Formula, Theory, Remark, Density [g/cm³]
amorphous Co69Ta14Fe8Y9, ML-r2SCAN meta-GGA, a learned potential made the glass, 9.65
amorphous Zr12.3W10.3P3.5Si3.2O70.7, ML-r2SCAN+rVV10, a learned potential made the glass, 4.78
amorphous Si22.9Y14.3Al3.7O31.9N27.2, ML-r2SCAN+rVV10, a learned potential made the glass, 3.81
amorphous Te20.8Ge9.1Ti2Al1.7O66.4, ML-r2SCAN+rVV10, a learned potential made the glass, 5.04
amorphous Co57B34Si9, ML-r2SCAN meta-GGA, a learned potential made the glass, 7.43
amorphous Hf29.04Ta2.97La0.99O67, ML-r2SCAN+rVV10, a learned potential made the glass, 9.31
amorphous Al83La17 oxynitride with 20% N, ML-r2SCAN+rVV10, a learned potential made the glass, 3.87
amorphous Si36Sb15Se49, ML-r2SCAN+rVV10, a learned potential made the glass, 3.77
amorphous Te60Ta40 oxide, ML-r2SCAN+rVV10, a learned potential made the glass, 6.32
"amorphous tungsten-cobalt-boron (62 at.% W, 13 at.% Co and 25 at.% B)", ML-r2SCAN meta-GGA, a learned potential made the glass, 16.09
amorphous B22.1K12.6Si8.7O56.7, ML-r2SCAN+rVV10, a learned potential made the glass, 2.14
amorphous In72Al12Sn12Si4 oxide, ML-r2SCAN+rVV10, a learned potential made the glass, 6.33
amorphous Sb17Ge18Te48S17, ML-r2SCAN+rVV10, a learned potential made the glass, 5.12
"amorphous phosphorus-tellurium-selenium (12 at.% P, 69 at.% Te and 19 at.% Se)", ML-r2SCAN+rVV10, a learned potential made the glass, 5.23
"amorphous germanium-tellurium-selenium (9 at.% Ge, 8 at.% Te and 83 at.% Se)", ML-r2SCAN+rVV10, a learned potential made the glass, 4.35
amorphous Si97Au3 oxynitride with 65% N, ML-r2SCAN+rVV10, a learned potential made the glass, 3.02
"amorphous copper-zirconium-tantalum (47 at.% Cu, 27 at.% Zr and 26 at.% Ta)", ML-r2SCAN meta-GGA, a learned potential made the glass, 10.19
amorphous gold-phosphorus (57 at.% Au and 43 at.% P), ML-r2SCAN meta-GGA, a learned potential made the glass, 11.28
amorphous Hf14.9Al12.4Si8.1O64.6, ML-r2SCAN+rVV10, a learned potential made the glass, 5.85
"amorphous germanium-antimony-tellurium-selenium (15 at.% Ge, 28 at.% Sb, 24 at.% Te and 33 at.% Se)", ML-r2SCAN+rVV10, a learned potential made the glass, 5.32
amorphous Bi46Zr37Y17 oxide, ML-r2SCAN+rVV10, a learned potential made the glass, 6.95
Nb0.69Ge0.14Y0.12Si0.05O2.285 glass, ML-r2SCAN+rVV10, a learned potential made the glass, 4.29
amorphous Si29.8Al4.4Ca2.6O51.8N11.4, ML-r2SCAN+rVV10, a learned potential made the glass, 2.52
amorphous Zr23.2Al16.8O36.6N23.4, ML-r2SCAN+rVV10, a learned potential made the glass, 4.71